Neural-network predictions for real and hypothetical materials:

[ML-r2SCAN+rVV10 with HSE06 band edges] single-layer α-In2Se3 (tetrahedral In down) on a Pd(100) electrode (remark: this method failed a lab check): electron barrier = 0.42 eV
[ML-r2SCAN+rVV10 with HSE06 band edges] single-layer MoS2 on a NbN(100) electrode (remark: this method failed a lab check): electron barrier = 0.26 eV
[ML-r2SCAN+rVV10 with HSE06 band edges] single-layer ZrS3 on a Cu(111) electrode (remark: this method failed a lab check): electron barrier = 0.15 eV
[ML-r2SCAN+rVV10 with HSE06 band edges] single-layer MoTe2 on a NbS2 electrode (remark: this method failed a lab check): electron barrier = 1.41 eV
[ML-r2SCAN+rVV10 with HSE06 band edges] single-layer BiOBr on an In(001) electrode (remark: this method failed a lab check): electron barrier = -0.38 eV
[ML-r2SCAN+rVV10 with HSE06 band edges] single-layer BiOBr on a Ru(11-20) electrode (remark: this method failed a lab check): electron barrier = -0.52 eV
[ML-r2SCAN+rVV10 with HSE06 band edges] single-layer Sb2Te3 on a VTe2 electrode (remark: this method failed a lab check): electron barrier = 0.31 eV
[ML-r2SCAN+rVV10 with HSE06 band edges] single-layer HfSe2 on a Ta2Se electrode (remark: this method failed a lab check): electron barrier = 0.18 eV
[ML-r2SCAN+rVV10 with HSE06 band edges] single-layer HfS2 on a Sn(100) electrode (remark: this method failed a lab check): electron barrier = 0.28 eV
[ML-r2SCAN+rVV10 with HSE06 band edges] single-layer α-In2Se3 (tetrahedral In down) on a Cd(10-10) electrode (remark: this method failed a lab check): electron barrier = 0.15 eV
[ML-r2SCAN+rVV10 with HSE06 band edges] single-layer WSSe (Se side down) on an Al(100) electrode (remark: this method failed a lab check): electron barrier = 1.07 eV
[ML-r2SCAN+rVV10 with HSE06 band edges] monolayer GaS on Bi(01-12) (remark: this method failed a lab check): electron barrier = 0.62 eV
[ML-r2SCAN+rVV10 with HSE06 band edges] single-layer MoSe2 on a ZrSiS electrode (remark: this method failed a lab check): electron barrier = 1.06 eV
[ML-r2SCAN+rVV10 with HSE06 band edges] single-layer MoSi2N4 on a Ti2CCl2 electrode (remark: this method failed a lab check): electron barrier = 1.36 eV
[ML-r2SCAN+rVV10 with HSE06 band edges] monolayer TiS3 on VSe2 (remark: this method failed a lab check): electron barrier = 0.55 eV
[ML-r2SCAN+rVV10 with HSE06 band edges] single-layer Sb2Te3 on a ZrSiS electrode (remark: this method failed a lab check): electron barrier = 0.22 eV